Crystal, Space group, System, Theory, Remark, Charge-state transition level (0/-1) referenced to the VBM [eV]
cubic ordered Mg0.25Cd0.75S, "P-43m, No. 215", Y replacing Cd (YCd), ML-r²SCAN+rVV10 with HSE06 band edges, further charges may be stable, 2.91
monoclinic ordered Sr0.5Ca0.5S3, "C2, No. 5", F replacing S (FS), ML-r²SCAN with HSE06 band edges, further charges may be stable, 0.63
brownmillerite Sr2ScGaO5, -, vanadium replacing Sc, ML-r²SCAN with HSE06 band edges, further charges may be stable, 3.98
tetragonal Cd1 Cu2 P4 Si2, "I-4, No. 82", interstitial P (P(i)), ML-r²SCAN with HSE06 band edges, further charges may be stable, 0.91
K2TiO3, Cmcm, Fe on Ti's site, ML-r²SCAN with HSE06 band edges, further charges may be stable, 2.72
triclinic Ge3 Mg5 O11, "P-1, No. 2", interstitial O (O(i)), ML-r²SCAN with HSE06 band edges, further charges may be stable, 2.81
Al4SbAs3, P-43m, Ni on Sb's site, ML-HSE06, further charges may be stable, 0.30
rhombohedral As3 Hf2 Na1 O12, "R-3c, No. 167", N replacing O (NO), ML-HSE06, further charges may be stable, 2.72